# Neural-network predictions for possibly hypothetical materials (not first-principles results)

Within ML-r²SCAN+rVV10, Lu2O3(110) [Ia-3]/AgAlO2(10-10) [P63/mmc] (remark: this method failed a lab check) is found to have a work of separation of 1.15 J/m².

Within ML-r2SCAN, the (100) surface of ThNbN3 [Pnma] is found to have an ionization energy of 5.01 eV.

Within ML-r2SCAN, amorphous Ti44W56 (remark: a learned potential made the glass; the modulus is about 15% above a fully relaxed glass's) is found to have a Young's modulus of 141 GPa.

Within ML-r²SCAN on a learned potential's paths, Cu migration by the interstitial mechanism in CuGaO2 [R-3m] (charge: 1, path: the easiest) is found to have a migration barrier of 0.09 eV.

Within ML-HSE06, BaBeP14 [Pnma, #62] is found to have an estimated band gap of 1.94 eV.

Within ML-HSE06, the (11-2) facet of Ag2CuVO4 [P1, #1] (from the bulk band edges) is found to have an ionization energy of 6.27 eV.

Within ML-r2SCAN, the (101) facet of CaLa2Cu2O6 [I4/mmm, #139] (from the bulk band edges) is found to have an ionization energy of 3.99 eV.

In0.0625Al0.5Ga0.4375As/GaAs0.375P0.4375Sb0.1875 on Si(001) was studied in ML-HSE06+SOC (remark: this method failed a lab check), where its hole barrier from the first layer into the second equals -0.35 eV.